Estimates, from a fitted model

ML-estimated shear modulus [gigapascals]
La2Te2S7 21.2
La2Ru2S7 39.2
TaCrTi 62
Cu0.816Zn0.204O2 35.7
ZrFe0.75N0.25 68
ZnH4SO6 19.2
BaY0.81Gd0.19Mn2O5 67
Mg4C 31.8
CeH2N2 36.8
beryllium phosphide 75
Cs2Ti3 (Immm) 7.8
MgGe2 (P6/mmm, hexagonal) 23.2
TaNbP2O8 42.3
zinc indate 62
Al2NV3 111
Ca10Dy3Pb12Au4 23.0
Ni2GeS4 38.6
MoCo 90
Ca2Hf2B4SnC5 82
CrS0.6O1.4H2 (P21/c, monoclinic) 23.3
H6TeO6 16.7
CrHTa 97
Yb3Si2Ni 36.5
Sr2HoTaSe2O10 38.2